Values estimated by a neural network:

Task: estimate the ML-DFT (r2SCAN) result for triclinic CaSn3F12 (P-1, #2).
Answer: hole effective mass 3.7 m₀

Task: estimate the ML-DFT (r2SCAN) result for hexagonal barium zirconium silicate (P-6c2, #188).
Answer: hole effective mass 3.06 m₀

Task: estimate the ML-r2SCAN+U result for orthorhombic BiCo2GaO5 (Pbca, #61).
Answer: hole effective mass 6.9 m₀

Q: What does ML-r2SCAN+rVV10 give for orthorhombic BaY2Te4 (Pnma, #62)?
A: The hole effective mass is 0.53 m₀.

Task: estimate the ML-r2SCAN+rVV10 result for tetragonal SiSn2Mo2PH5O9 (I4/mmm, #139).
Answer: hole effective mass 2.53 m₀

Task: estimate the ML-DFT (r2SCAN) result for monoclinic KTbAs2O7 (Pm, #6).
Answer: hole effective mass 5.7 m₀

Q: What does ML-r2SCAN+rVV10 give for triclinic S10H12F6NO2P (P-1, #2)?
A: The hole effective mass is 8.0 m₀.

Task: estimate the ML-DFT (r2SCAN) result for orthorhombic W4Se9O3 (Cmcm, #63).
Answer: hole effective mass 1.04 m₀

Task: estimate the ML-DFT (r2SCAN) result for triclinic Na4PdSb2S8 (P-1, #2).
Answer: hole effective mass 3.4 m₀

Q: What does ML-DFT (r2SCAN) give for monoclinic scandium carbodiimide (C2/m, #12)?
A: The hole effective mass is 1.25 m₀.

Task: estimate the ML-r2SCAN+U result for monoclinic Sr3Ni3(AsO4)4 (P2_1/c, #14).
Answer: hole effective mass 20.0 m₀

Q: What does ML-r2SCAN+rVV10 give for tetragonal Li4SrSe4 (P-42_1c, #114)?
A: The hole effective mass is 1.12 m₀.